# Surrogate-model predictions for known or invented materials (not first-principles results)

ML-r²SCAN predicts that Mn₁₄ZnGe₇Ru₈Pb₂ in R3m has a plasma frequency of 2.23 eV.
ML-r²SCAN gives TiTa2Mn in P4/mmm a plasma frequency of 4.87 eV.
ML-r²SCAN predicts that Sc₅AuGa₂ in I4/mcm has a plasma frequency of 1.74 eV.
ML-r²SCAN gives Zr₄GaC₂Bi in P6̄m2 a plasma frequency of 4.35 eV.
ML-r²SCAN predicts that Sr3YSb2O9 in P-3m1 has a plasma frequency of 2.28 eV.
ML-r²SCAN gives Ba₄MnFe₄Ni₂Ge₇ in Pm a plasma frequency of 1.63 eV.
an ML model of the bands' velocities (r2SCAN, with PBEsol's spin-orbit correction) predicts that TaNb₂B₂ in R3̄m has a plasma energy in r2SCAN of 4.48 eV.
ML-r²SCAN predicts that Ba3Sr3Zn2Ga2Ge8 in P-62m has a plasma frequency of 2.72 eV.
ML-r²SCAN gives Mg3ZrZn21Ag5 in Immm a plasma frequency of 4.38 eV.
ML-r²SCAN predicts that NiPdB in Fdd2 has a plasma frequency of 3.72 eV.
ML-r²SCAN predicts that FeNi₅Pd₂ in I4/mmm has a plasma frequency of 5.72 eV.
ML-r²SCAN predicts that Ca₄IrIn in P1 has a plasma frequency of 2.01 eV.
ML-r²SCAN gives TeNiGa₂ in Cmcm a plasma energy in r2SCAN of 4.07 eV.
ML-r²SCAN gives NiPdPtAl in I4̄m2 a plasma frequency of 4.90 eV.
ML-r²SCAN gives HfTh₇Mg₈Rh₁₆ in P4/mmm a plasma frequency of 3.44 eV.
ML-r2SCAN+U predicts that AgCuO₃ in C2/m has a plasma frequency of 1.53 eV.